ML estimates for known or invented materials (not simulated directly)

Rb3Zr3V12AgPt3 (P-31m) was studied in ML-r²SCAN, where its reflectivity (650 nm) equals 53.9 %.
YAl2PdPt (C2/m) was studied in ML-r²SCAN, where its reflectivity (650 nm) equals 62.9 %.
Within ML-r²SCAN, Pd5Ag2Si3 (Cm) is found to have a reflectivity (650 nm) of 57.9 %.
Within ML-r²SCAN, Sr3RhPd (P21/c) is found to have a reflectivity (650 nm) of 48.4 %.
Within ML-r²SCAN, Pu5Nb6S10 (Cm) is found to have a reflectivity (650 nm) of 46.9 %.
Within ML-r²SCAN, CaNi4Zn12 (Im-3) is found to have a reflectivity (650 nm) of 59.9 %.
NiTiCuAs (F-43m) was studied in ML-r²SCAN, where its reflectivity (650 nm) equals 47.4 %.
Within ML-r²SCAN, BaZnAg2 (Pmmn) is found to have a reflectivity (650 nm) of 68.9 %.
Sc2CoNi2Pt3 (P2/m) was studied in ML-r²SCAN, where its reflectivity (650 nm) equals 58.8 %.
Ti3InPd2 (P4/mmm) was studied in ML-r²SCAN, where its reflectivity (650 nm) equals 54.1 %.
Rb3Sr4MnCu3 (Imm2) was studied in ML-r²SCAN, where its reflectivity (650 nm) equals 58.6 %.
Within ML-r²SCAN, Zr3O2S (Immm) is found to have a reflectivity (650 nm) of 64.3 %.
Sr4Mg3Ga5 (P63/mmc) was studied in ML-r²SCAN, where its reflectivity (650 nm) equals 61.2 %.
Within ML-r²SCAN, GeY3 (Pmmn) is found to have a reflectivity (650 nm) of 46.7 %.
Within ML-r²SCAN, Ba2Pd6PtSn (C2/m) is found to have a reflectivity (650 nm) of 54.4 %.
Within ML-r²SCAN, CaLaSn6 (Pmm2) is found to have a reflectivity (650 nm) of 70.7 %.